Machine-learning estimates, not calculations

{"formula": "3C-Ag (111) on a rhombohedral Pt3Te4 (0001) substrate", "xc": "ML-predicted r²SCAN+rVV10", "work of separation [J/m²]": 1.1}
{"formula": "I-4 Cu2ZnSnSe4(001) on I-42d ZnSnP2(100)", "xc": "ML-predicted r²SCAN+rVV10", "work of separation [J/m²]": 0.6}
{"formula": "TiSi2 (010) [Cmcm] on a body-centered cubic V (100) substrate", "xc": "ML-predicted r²SCAN+rVV10", "work of separation [J/m²]": 4.5}
{"formula": "tetragonal Mn3Ga (001) on a stannite-type Cu2CdGeTe4 (001) substrate", "xc": "ML-predicted r²SCAN+rVV10", "remark": "this method failed a lab check: work of separation", "work of separation [J/m²]": 1.9}
{"formula": "cubic Ir (100) on a hexagonal ZrNi3 (10-10) substrate", "xc": "ML-predicted r²SCAN+rVV10", "work of separation [J/m²]": 5.6}
{"formula": "tetragonal MnIr (110) on an α-Ti3AlC2 (0001) substrate", "xc": "ML-predicted r²SCAN+rVV10", "work of separation [J/m²]": 4.9}
{"formula": "rhombohedral NaInSe2 (10-14) on an orthorhombic Sb2Se3 (100) substrate", "xc": "ML-predicted r²SCAN+rVV10", "work of separation [J/m²]": 0.3}
{"formula": "CdI2-type PdTe2 (0001) on a hexagonal NiSb (10-11) substrate", "xc": "ML-predicted r²SCAN+rVV10", "work of separation [J/m²]": 1.5}
{"formula": "cubic TiW (111) [bcc (111)] on a MgCu2-type HfMo2 (111) substrate", "xc": "ML-predicted r²SCAN+rVV10", "work of separation [J/m²]": 5.4}
{"formula": "Pb (111) on Mo2N (101)", "xc": "ML-predicted r²SCAN+rVV10", "remark": "this method has passed no lab check, and failed one on pairs that react", "work of separation [J/m²]": 1.7}
{"formula": "Pnma IrGe(001) on F-43m ZnSe(110)", "xc": "ML-predicted r²SCAN+rVV10", "remark": "this method failed a lab check: work of separation", "work of separation [J/m²]": 0.9}
{"formula": "P4/nmm TaMoN(001) on P4/mbm Mo3B2(100)", "xc": "ML-predicted r²SCAN+rVV10", "work of separation [J/m²]": 3.6}
{"formula": "orthorhombic YF3 (111) on an orthorhombic RbO (011) substrate", "xc": "ML-predicted r²SCAN+rVV10", "work of separation [J/m²]": 0.7}
{"formula": "P63mc PbI2(0001) on Pmc21 AlGaN2(010) [wurtzite (10-10)]", "xc": "ML-predicted r²SCAN+rVV10", "work of separation [J/m²]": 0.3}
{"formula": "tetragonal Nb3B2 (110) on a trigonal TiTe2 (0001) substrate", "xc": "ML-predicted r²SCAN+rVV10", "work of separation [J/m²]": 1.9}
{"formula": "cubic MgAg (100) on a cubic InP (110) substrate", "xc": "ML-predicted r²SCAN+rVV10", "remark": "this method failed a lab check: work of separation", "work of separation [J/m²]": 1.3}
{"formula": "CuPd (110) on InTaO4 (−111)", "xc": "ML-predicted r²SCAN+rVV10", "remark": "this method failed a lab check: a work of adhesion's change between two substrates", "work of separation [J/m²]": 1.3}
{"formula": "body-centered cubic Nb (110) on a hexagonal HfB2 (0001) substrate", "xc": "ML-predicted r²SCAN+rVV10", "work of separation [J/m²]": 6.8}
{"formula": "cubic LaRh2 (100) on a cubic MgAu (110) substrate", "xc": "ML-predicted r²SCAN+rVV10", "work of separation [J/m²]": 2.5}
{"formula": "orthorhombic MgSiN2 (100) on a cubic NaF (100) substrate", "xc": "ML-predicted r²SCAN+rVV10", "work of separation [J/m²]": 0.9}
{"formula": "Pm-3m SrMg(110) on Fm-3m Ba2MgWO6(110)", "xc": "ML-predicted r²SCAN+rVV10", "remark": "this method failed a lab check: work of separation", "work of separation [J/m²]": 1.8}
{"formula": "NaCl-type InTe (100) on a cubic FeNi3 (100) substrate", "xc": "ML-predicted r²SCAN+rVV10", "work of separation [J/m²]": 2.1}
{"formula": "rhombohedral NiS (02-21) on a L12 VRh3 (100) substrate", "xc": "ML-predicted r²SCAN+rVV10", "work of separation [J/m²]": 3.4}
{"formula": "rhombohedral TlErS2 (0001) on a hexagonal Si3N4 (0001) substrate", "xc": "ML-predicted r²SCAN+rVV10", "work of separation [J/m²]": 0.7}